Machine-learning estimates, not calculations

estimated r2SCAN+rVV10 gives P-3m1 Sc2C(01-11) on R-3m NaLuS2(10-14) (remark: this method failed a lab check: work of separation) a work of separation of 0.89 J/m².
estimated r2SCAN+rVV10 gives the Rb2CaH4(001) (I4/mmm)/BaTiO3(100) (P4mm) interface a work of separation of 0.72 J/m².